At the ML-DFT-r2SCAN level, Rh5Ge (Cmmm) shows a reflectance at 650 nm of 73.3 %.

According to ML-r2SCAN shifted to the HSE06 gap, PaYGe2S8 (I-4m2) has an ideal solar cell efficiency for a 0.5 μm thick absorber with direct absorption only of 11.9 %.

At the ML-DFT-r2SCAN level, TeTiNb2O10 (Fddd) (at T = 300 K) shows a median group velocity of heat-carrying phonons of 3.39 km/s.

At the ML-r2SCAN+rVV10 with HSE06 band edges level, a film of Ag2MoO4(110) on rhombohedral BaTiO3(11-20) shows a conduction band offset of the film with respect to the substrate of 0.19 eV.

At the ML-DFT-r2SCAN level, AuNiGe2 (P-3m1) shows a maximum plasma frequency of 7.01 eV.

At the ML-r2SCAN shifted to the HSE06 gap level, Li2Ca2Si4O11 (P-1) shows a n(589 nm) of 1.61.

At the ML-DFT-r2SCAN level, Fe3Co3Bi2 (R-3m) shows a mean atomic volume of 16.1 A^3/atom.

At the ML-DFT-r2SCAN level, NaLuHf2O6 (R-3) shows an ab-plane effective electron mass of 0.65 m₀.

According to ML-DFT-r2SCAN, Y4Rh2Cu5 (P2/m) has a smallest principal plasma frequency of 3.04 eV.

At the ML-r2SCAN+U and HSE06 level, PbGa2V2Nb2O12 (C2/c) shows a vibrational frequency with the highest IR intensity of 467 cm^-1.

At the ML-DFT-r2SCAN level, Mo4CrVTa6 (P1) shows a CIELAB lightness L* of 78.6.

According to ML-DFT-r2SCAN, InAu2Ca5 (I4/mcm) has an imaginary dielectric function ε2 (interband only) at 1.5 eV of 19.1.

At the ML-DFT-r2SCAN level, Sn4Ag9In2Th2La3 (Pnma) shows a real dielectric function ε1(633 nm) of 0.0.

At the ML-r2SCAN + spin-orbit coupling level, ErMn2H6 (F-43m) shows a conduction-electron spin splitting of 0.1 meV.

According to ML-DFT-r2SCAN, Y4SbAg2Ga (R-3m) has a density of 6.41 g/cm3.

At the ML-DFT-r2SCAN level, Li2CaCrC2F2 (Cmcm) shows a max. atomic moment of 1.55 Bohr magnetons.